ML estimates for real and hypothetical materials (not calculations)

Crystal  Space group  Theory  Predicted energy difference ΔE (absorption onset minus band gap) [eV]
lithium cerium yttrium selenide Li₂CeY₂Se₆  C2/m  ML-r²SCAN shifted to the HSE06 gap  0.294
Li₂NiC₂O₆  P2₁/c  ML-r²SCAN shifted to the HSE06 gap  0.187
Sn₄Al₄Rb₇FrSb₈  P3m1  ML-r²SCAN shifted to the HSE06 gap + spin-orbit coupling  0.182
Ba11Si2As9N  Pm  ML-r²SCAN shifted to the HSE06 gap  0.144